Estimated by a model fitted to DFT

Task: estimate the ML-estimated r²SCAN+rVV10 result for cubic LaH₂(111) on tetragonal Zr₂Ni(110).
Answer: ideal work of separation 1.97 J/m^2

Q: What does ML-estimated r²SCAN+rVV10 give for tetragonal TaAs(101) on fcc Th(110)?
A: The ideal work of separation is 2.89 J/m^2.

Task: estimate the ML-estimated r²SCAN+rVV10 result for CrB-type TaB(001) on orthorhombic As₂O₅(101) (remark: this method failed a lab check: work of separation).
Answer: ideal work of separation 4.24 J/m^2

Task: estimate the ML-estimated r²SCAN+rVV10 result for orthorhombic Co₂Si(001) on wurtzite-derived Mg₂PN₃(100) (remark: this method failed a lab check: work of separation).
Answer: ideal work of separation 1.34 J/m^2

Q: What does ML-estimated r²SCAN+rVV10 give for orthorhombic InS(010) on cubic BP(110)?
A: The ideal work of separation is 1.89 J/m^2.

Task: estimate the ML-estimated r²SCAN+rVV10 result for F-43m SiC(110) on Cc Cu2SiS3(010).
Answer: ideal work of separation 2.1 J/m^2

Task: estimate the ML-estimated r²SCAN+rVV10 result for fcc Al(111) on cubic ZnAl₂O₄(111) (remark: this method failed a lab check: work of separation).
Answer: ideal work of separation 2.49 J/m^2

Q: What does ML-estimated r²SCAN+rVV10 give for orthorhombic HfSi₂(010) on cubic Mo₃Ge(100)?
A: The ideal work of separation is 4.85 J/m^2.